| Formula | Symmetry | Functional | Result |
|---|---|---|---|
| GeS$_{2}$TeZn$_{2}$ | Imm2, no. 44 | ML-DFT-r2SCAN | ΔE(VB1–VB2) 1.008 eV |
| F$_{2}$H$_{8}$N$_{4}$P$_{14}$ | C2/c, no. 15 | ML-r²SCAN+rVV10 shifted to the HSE06 gap | birefringence Δn at long wavelengths 0.272 |
| C$_{4}$TmZr$_{3}$ | P2/c, no. 13 | ML-DFT-r2SCAN | cohesion energy 7.29 eV atom⁻¹ |
| Ge3Mg2In4 | C2/m | ML-DFT-r2SCAN | ratio of bulk modulus to shear modulus 2.81 |
| Mo$_{5}$Ta$_{6}$Ti | Cmmm, no. 65 | ML-DFT-r2SCAN | estimated E$_{g}$^SOC 0.00 eV |
| Ag$_{2}$BiCu$_{2}$S$_{6}$Sb | P2$_{1}$2$_{1}$2$_{1}$, no. 19 | ML-DFT-r2SCAN | universal anisotropy index A^U 0.61 |
| C$_{5}$H$_{9}$N$_{2}$O$_{8}$Ho | C222$_{1}$, no. 20 | ML-r²SCAN+rVV10 shifted to the HSE06 gap | direct optical absorption onset E$_{onset}$ at 1 μm⁻¹ 6.46 eV |
| Bi$_{2}$ClFeO$_{4}$ (001) | P4/mmm, no. 123 | ML-DFT-r2SCAN | estimated energy gap at the surface 1.90 eV |